Estimated by a model fitted to DFT

Task: estimate the ML-HSE06 result for the Co_i defect next to a vacant O site in bixbyite In2O3.
Answer: stabilization energy of the pair in v_O(+1) + Co_i(+1) → v_O–Co_i(+2) -0.04 eV

Task: estimate the surrogate HSE06 result for the C_Al-Na_Al pair in corundum (Al2O3) (remark: shallow levels aren't counted).
Answer: transition level above valence band (-3/-5) 6.76 eV

Q: What does ML-estimated HSE06 give for Ga on Mg's site next to P on O's site in rock-salt MgO (remark: shallow levels aren't counted)?
A: The E_C − ε(+2/+1) is 4.94 eV.

Task: estimate the ML-estimated HSE06 result for In on Hf's site next to Y on Hf's site in monoclinic HfO2 (space group P21/c) (remark: shallow levels aren't counted).
Answer: transition level below conduction band (+1/0) 5.41 eV

Task: estimate the estimated HSE06 result for O-site Si with an adjacent O vacancy, q = 0 in ZrO2 (tetragonal).
Answer: migration enthalpy 2.31 eV

Task: estimate the ML-HSE06 result for a single Ti atom replacing Y and a single Si atom replacing O side by side in bixbyite Y2O3 (remark: shallow levels aren't counted).
Answer: ε(-1/-2) above the valence band maximum 4.6 eV

Task: estimate the surrogate HSE06 result for the Ca-on-Si substitution as a nearest neighbour of Al occupying one Si site in zircon-type ZrSiO4 (remark: shallow levels aren't counted).
Answer: distance of the -2/-3 level below the conduction band 4.1 eV

Q: What does ML-estimated HSE06 give for Al on Ge's site next to Ta on Ge's site in hexagonal GeO2 (remark: shallow levels aren't counted)?
A: The +1/0 ionization level above the VBM is 0.83 eV.

Task: estimate the estimated HSE06 result for an extra Mn atom between lattice sites in the first coordination shell of one S atom in place of a host C atom in 4H-SiC (remark: shallow levels aren't counted).
Answer: E(+3/+2) − E_VBM 1 eV

Q: What does ML-estimated HSE give for S on Si's site next to interstitial vanadium (V, which isn't a vacancy) in diamond cubic Si (space group Fd-3m) (remark: shallow levels aren't counted)?
A: The transition level above valence band (+1/0) is 0.92 eV.

Q: What does ML-estimated r2SCAN give for the -1 state of vacancy-mediated I_As (V_As partner) in AlAs (space group F-43m) (zinc-blende)?
A: The migration enthalpy is 3.05 eV.

Task: estimate the estimated r2SCAN result for diffusing P interstitials [+3] in AlN (space group P63mc) (wurtzite).
Answer: migration barrier 1.56 eV

Task: estimate the estimated HSE06 result for C on Ga's site next to Mo on Ga's site in zinc-blende GaSb (remark: shallow levels aren't counted).
Answer: 0/-1 ionization level above the VBM 0.73 eV

Q: What does ML-HSE06 give for the complex formed by interstitial copper and interstitial vanadium in diamond-cubic Ge?
A: The E_bind (positive if bound) for neutral pair from neutral constituents is 0.59 eV.

Q: What does surrogate HSE06 give for a Lu_Hf substitution paired with interstitial iron in Hf0.5Zr0.5O2 in hafnia's polar orthorhombic form, with Hf and Zr in alternate (001) planes (remark: shallow levels aren't counted)?
A: The transition level below conduction band (+2/+1) is 3.55 eV.

Task: estimate the surrogate HSE06 result for a complex of phosphorus substituting for germanium and a potassium interstitial in zinc-blende SiGe (an ordered alloy).
Answer: pair binding energy (P_Ge(+1) + K_i(+1) → P_Ge–K_i(+2)) -0.35 eV

Task: estimate the surrogate HSE06 result for Lu on W's site next to interstitial Ni in bulk 2H-WSe2.
Answer: energy lowering upon pairing, Lu_W(0) + Ni_i(+1) → Lu_W–Ni_i(+1) 0.55 eV

Task: estimate the surrogate HSE06 result for a complex of Mg at a B site and an extra, interstitial H atom in c-BAs.
Answer: complex binding energy, Mg_B(-1) + H_i(-1) → Mg_B–H_i(-2) -0.27 eV

Q: What does ML-estimated HSE06 give for B occupying one Ga site directly beside the N_O substitutional defect in monoclinic Ga2O3 (remark: shallow levels aren't counted)?
A: The transition level above valence band (+2/+1) is 1.51 eV.

Q: What does estimated HSE06 give for Co interstitial carrying total charge 0 in GaN (space group P63mc) (wurtzite)?
A: The migration barrier is 0.7 eV.

Task: estimate the ML-HSE06 result for N(O) diffusing via V(O) [+3] in Y3Al5O12 (space group Ia-3d) (garnet).
Answer: migration barrier 1.46 eV

Q: What does ML-estimated HSE06 give for mobile interstitial Ge, q = +4 in BeO (space group P63mc) (wurtzite)?
A: The kinetic barrier to long-range diffusion is 2.85 eV.

Q: What does ML-HSE06 give for Hf migration by the interstitial mechanism in InGaAs2 (space group P-4m2) (ordered zinc-blende, charge +4)?
A: The migration barrier is 1.68 eV.

Task: estimate the estimated HSE06 result for Pt migration by the interstitial mechanism in SnO (space group P4/nmm) (tetragonal, charge +2).
Answer: kinetic barrier to long-range diffusion 1.17 eV